A fitted model's guesses for possibly hypothetical materials.

When a cobalt substitutional on zirconium in orthorhombic Zr₂WO₄(PO₄)₂ is calculated with ML-r²SCAN with HSE06 band edges (remark: further charges may be stable), the transition level above valence band (+1/0) is 0.8 eV. We ran ML-r²SCAN with HSE06 band edges on a zirconium substitutional on lutetium in rhombohedral Lu₄Au₂O₉ [R32, #155] (remark: further charges may be stable) and found that its transition level above valence band (+1/0) is 2.5 eV.